Surrogate-model predictions (not calculations)

1. As6 Cu1 in C2/c, #15: ML-r2SCAN+rVV10 formation energy per atom 0.0 eV per atom
2. Na2MnCl5 in Cmcm: ML-r2SCAN+U+rVV10 formation energy per atom -1.6 eV per atom